Predictions of a model fitted to DFT for materials that may not exist:

an ML model of the study of a defect (r2SCAN+rVV10, against HSE06's band edges) run on GeS [Pnma], substitutional Al on the Ge site (remark: further charges may be stable) finished: defect formation energy E_f (EF at midgap, most favorable chemical potentials) = 1.69 eV